- ScGaFe2Si5 (space group P42/mnm): ML-DFT (r2SCAN) R(450 nm) 50.0 %
- CrPdPt2 (space group P4/mmm, #123): ML-DFT (r2SCAN) E 220 GPa
- NaO(10-10)/BeSe(110) stack: ML-r2SCAN+rVV10 shortest nearest-neighbor distance across the interface 1.61 Å
- Sr2MnZrO6 (space group Fm-3m), at 300 K: ML-r2SCAN+U coherences' conductivity κC as a percentage of total lattice thermal conductivity 8.4
- SrTmCuS3 (space group Cmcm, #63): ML-r2SCAN+rVV10 volume per atom 21.1 Å³ per atom
- SbO2 (space group Pmc21, #26): ML-hybrid DFT (HSE06) reflectivity below the band gap 0.127
- Tl4FeO4 (space group P21/c, #14): ML-r2SCAN+U maximum integrated spin magnetization within an atomic sphere 3.53 μ_B
- ZrCr2 on Ge(110): ML-r2SCAN with HSE06 band edges (remark: this method failed a lab check) p-type SBH 0.14 eV